# Neural-network predictions for materials that may not exist

Task: estimate the ML-r2SCAN meta-GGA result for the (001) surface of NiPt3Al [Cmcm].
Answer: E_surf 1.83 J/m2

Task: estimate the ML-r2SCAN meta-GGA result for orthorhombic Ba3 Hf2 O7 [Cmc2₁] (temperature: 300).
Answer: κ_L (avg., isotopically pure, 300 K, r2SCAN-BTE) 2.57 W/m-K

Task: estimate the ML-r2SCAN meta-GGA result for amorphous Al66La22Ba12 oxide (remark: a learned potential made the glass).
Answer: static dielectric constant ε_0 12.6

Task: estimate the ML-r2SCAN meta-GGA result for monoclinic Mg1 O6 Sr2 Te1 [C2/m].
Answer: hole effective mass m_p* 1.92 m0

Q: What does ML-HSE06 hybrid DFT give for the (112̄3) face of rhombohedral Ni1 O21 Pb8 Si6 [R3̄c] (from the bulk band edges)?
A: The IP is 6.50 eV.

Task: estimate the ML-r²SCAN+rVV10 result for the (010) face of monoclinic Ag2 O4 Si1 Zn1 [Pc].
Answer: IP 5.80 eV

Task: estimate the ML-r²SCAN+U result for Cr3Nb6O11 [P-3m1].
Answer: predicted band gap E_g 0.22 eV

Q: What does ML-r²SCAN+rVV10 give for the BAs(110)/Sr(101̄0) interface (remark: this method failed a lab check)?
A: The work of separation is 1.68 J/m2.

Q: What does ML-r2SCAN meta-GGA give for PrOF [P4/nmm]?
A: The ion-clamped dielectric constant (r²SCAN) is 3.41.

Task: estimate the ML-HSE06 hybrid DFT result for the (103̄) face of triclinic C₁₄H₂₀SrScCl₄O₁₂ [P1̄] (from the bulk band edges).
Answer: IP 7.01 eV

Q: What does ML-r²SCAN on a learned potential's paths give for La migration by the vacancy mechanism in AuLa [I41/amd] (path: the easiest)?
A: The barrier height for migration is 0.76 eV.

Q: What does ML-r2SCAN meta-GGA give for a neutral vacant palladium site (Va_Pd) in tetragonal Mn1 Pd1 [P4/mmm] (Pd-rich conditions)?
A: The ΔE_f is 2.31 eV.

Task: estimate the ML-r²SCAN with HSE06 band edges result for RhSb deposited on InGaP₂(110) (remark: this method failed a lab check).
Answer: Φ_Bn 0.94 eV

Task: estimate the ML-HSE06 hybrid DFT result for tellurium-site hydrogen (H_Te) in orthorhombic Cs2 Te3 [Cmc2₁] (remark: further charges may be stable).
Answer: E(0/+) - E_VBM 0.63 eV

Task: estimate the ML-r2SCAN meta-GGA result for Rb3La3Nb4S6O34 [P1].
Answer: electron effective mass m* 12.8 m0

Task: estimate the ML-r2SCAN meta-GGA result for non-crystalline B₆₇Se₃₃ (remark: a learned potential made the glass).
Answer: static dielectric constant ε_0 10.3

Q: What does ML-r²SCAN with HSE06's shift give for non-crystalline Lu₂O₃-La₂O₃-ZrO₂ (molar ratio 31.5:29.8:38.7) (remark: a learned potential made the glass; this method failed a lab check)?
A: The predicted Tauc bandgap E_g is 5.18 eV.

Task: estimate the ML-r2SCAN meta-GGA result for dilute-limit W incorporation in cubic Mn [P4₁32].
Answer: dissolution energy from the elemental solute 0.62 eV

Q: What does ML-r²SCAN+rVV10 with HSE06 band edges give for the interface between CuZn(110) and InTaO₄(010)?
A: The Φ_Bn is 1.84 eV.

Q: What does ML-r²SCAN+rVV10 with HSE06 band edges give for Sr₂B₂O₅(001) on top of Pb₂O₃(101̄)?
A: The valence-band edge of Sr₂B₂O₅ above that of Pb₂O₃ is -0.82 eV.

Q: What does ML-r²SCANh give for hexagonal Al1 Li1 O4 Si1 [P6₄22]?
A: The electronic contribution to the dielectric constant is 2.36.

Task: estimate the ML-HSE06 with spin–orbit coupling result for an AlAs/AlGaAs (Al content 62.5%) heterostructure (substrate: Ge(110)) (remark: this method failed a lab check).
Answer: valence-band edge of AlAs above that of Al₀.₆₂₅Ga₀.₃₇₅As -0.22 eV

Task: estimate the ML-r²SCAN+U result for tetragonal Co1 Li6 O4 [P4₂/nmc] (300 K).
Answer: lattice thermal conductivity without isotope scattering 6.0 W/m-K

Task: estimate the ML-r2SCAN meta-GGA result for non-crystalline TiO₂-SiO₂-B₂O₃ (molar ratio 52.6:42.1:5.3) (remark: a learned potential made the glass).
Answer: static dielectric constant ε_0 9.8

Task: estimate the ML-r2SCAN meta-GGA result for K10Sb2Pb2I2O17 [P-42m].
Answer: hole effective mass m_p* 3.6 m0

Q: What does ML-r2SCAN meta-GGA give for orthorhombic Be3 K8 O16 Sr1 [Pnma]?
A: The static dielectric constant ε_0 is 7.5.

Q: What does ML-r2SCAN meta-GGA give for the (121) face of orthorhombic La1 O3 Sc1 [Pnma]?
A: The IP is 6.07 eV.

Task: estimate the ML-HSE06 hybrid DFT result for the (01-1) surface of La4Cu6MnSe10 [P-1] (from the bulk band edges).
Answer: IP 5.15 eV

Q: What does ML-r²SCAN with HSE06's shift give for non-crystalline HfO₂-ZrO₂-BaO (molar ratio 44:34:22) (remark: a learned potential made the glass; this method failed a lab check)?
A: The predicted Tauc bandgap E_g is 5.35 eV.

Task: estimate the ML-r²SCAN+rVV10 with HSE06 band edges result for β-MoTe₂(001)/NiO(100) (remark: this method failed a lab check).
Answer: Φ_Bn 3.22 eV

Task: estimate the ML-r2SCAN meta-GGA result for hexagonal Al1 Ce3 Fe1 S7 [P6₃] (300 K).
Answer: lattice thermal conductivity without isotope scattering 0.93 W/m-K

Task: estimate the ML-r2SCAN meta-GGA result for cubic Al12 Cd6 Ge5 [I4̄3m].
Answer: predicted band gap E_g 0.00 eV